Output of a DFT surrogate for real and hypothetical materials (not simulated directly)

Within ML-r²SCAN, GaIrZn in Pnma is found to have a formation energy of -0.36 eV/atom.

Hf4OV2 in Fd-3m was studied in ML-r²SCAN, where its predicted band gap equals 0.00 eV.

Within ML-r²SCAN, BiNbO6Ti in P-31c is found to have a mean electron effective mass of 1.14 m_e.

The (001) surface of MnRh in Pmma was studied in ML-RPBE, where its adsorption energy of H by RPBE equals -0.43 eV.

GeMg2Mn2Si in I4mm was studied in ML-r²SCAN, where its formation energy equals -0.23 eV/atom.

Within ML-r²SCAN, a-HfO2-Al2O3-TiO2 (14.5 mol% TiO2 and 11.7 mol% Al2O3, balance HfO2) (remark: a learned potential made the glass) is found to have a static dielectric constant of 18.1.

Within ML-r2SCAN+rVV10, amorphous GeO2/Nb2O5/Ga2O3-doped ZnO (7.4 mol% GeO2, 3.7 mol% Nb2O5 and 1.6 mol% Ga2O3) (remark: a learned potential made the glass) is found to have a Young's modulus of 89 GPa.

Within ML-r²SCAN, a film of Ru on AlGaN2(000-1) is found to have an interface energy of 2.57 J/m².

Within ML-r²SCAN, Au3Bi2Cs3 in C2/c is found to have a mean lattice thermal conductivity with one isotope of each element at 300 K by the Boltzmann equation in r2SCAN of 0.240 W/(m K).

Within ML-r²SCAN, the Al2BiGaO6 (10-1) surface in C2/c is found to have an ionization energy of 6.63 eV.

A neutral vacant germanium site (Va_{Ge}) in Al3Ge3La in R-3 (at the Ge-rich extreme) was studied in ML-r²SCAN, where its formation energy equals 2.19 eV.

the Ag5Ru4 (107) surface in I4/mmm was studied in ML-r2SCAN+rVV10, where its surface energy equals 1.63 J/m2.

Within ML-r²SCAN, a neutral vacant sulfur site (Va_{S}) in CaMn7S12 in Im-3 (at the S-rich extreme) is found to have a formation energy of 1.15 eV.

AlB2Ir2 in Cmmm was studied in ML-GGA-PBEsol, where its shear modulus equals 76 GPa.

the Al5Ru3Zn (010) surface in P2 was studied in ML-r²SCAN, where its adsorption energy of S by r2SCAN equals -1.81 eV.

Within ML-r2SCAN+D4, KBr in Fm-3m (remark: without LO-TO splitting) is found to have a highest zone-center phonon frequency of 120 cm-1.

Within ML-r2SCAN with HSE06's shift, a-La2O3-TiO2-HfO2 (32.1 mol% TiO2 and 15.3 mol% HfO2, balance La2O3) (remark: a learned potential made the glass; this method failed a lab check) is found to have a predicted Tauc gap of 4.71 eV.

Within ML-r²SCAN, Co86B8Zr6 metallic glass (remark: a learned potential made the glass) is found to have a formation energy of 0.04 eV/atom.

the rhombohedral SnSb2Te4(0001)/cubic Ho2O3(100) heterojunction was studied in ML-r2SCAN+rVV10 with HSE06 band edges (remark: 4f levels left out), where its valence offset (film less substrate) equals 2.77 eV.

Ag12Al6Ga6La19 in Cm was studied in ML-r²SCAN, where its bulk modulus equals 54 GPa.

the Al4C4Zr (0001) surface in P-3m1 was studied in ML-RPBE, where its adsorption energy of H by RPBE equals -0.02 eV.

Within ML-r2SCAN+rVV10 with HSE06 band edges, Au(001) bonded to LiGaO2(010) is found to have an electron barrier of 2.20 eV.

Within ML-r2SCAN+rVV10 with HSE06 band edges, monolayer SnS2 on Cu(111) (remark: this method failed a lab check) is found to have an electron barrier of 0.25 eV.

the Ga6MoNdO13Se (0001) surface in R-3m was studied in ML-r2SCAN+rVV10, where its surface energy equals 0.80 J/m2.

a film of ZrC on InAlP2(110) was studied in ML-r²SCAN, where its interface energy equals 0.40 J/m².

A neutral vacant beryllium site (Va_{Be}) in As4Be2GeTi in I-4 (at the Be-rich extreme) was studied in ML-r2SCAN+rVV10, where its formation energy equals 2.46 eV.

Within ML-r²SCAN, UCo2Zn20 in Fd-3m is found to have a phonon-limited resistivity at 300 K of 39.4 μΩ cm.

the cubic SrCl2(111)/hexagonal ZnO(10-10) heterojunction was studied in ML-r2SCAN+rVV10 with HSE06 band edges, where its valence offset (film less substrate) equals -1.00 eV.

Within an ML model of a dielectric-dependent hybrid with spin–orbit coupling, AgNbO3/AgTaO3 on CaZrO3(001) (remark: this method failed a lab check) is found to have an electron barrier from the first layer into the second of 0.78 eV.

ZrSi2-type HfGe2(010) on monoclinic ZnWO4(010) was studied in ML-r2SCAN+rVV10 with HSE06 band edges (remark: this method failed a lab check), where its electron barrier equals 0.24 eV.

Within ML-r2SCAN with HSE06 band edges, Fe on ZnS(001) (remark: this method failed a lab check) is found to have an electron barrier of 1.35 eV.

C5Cu in R-3m was studied in ML-r2SCAN+rVV10, where its predicted band gap equals 0.00 eV.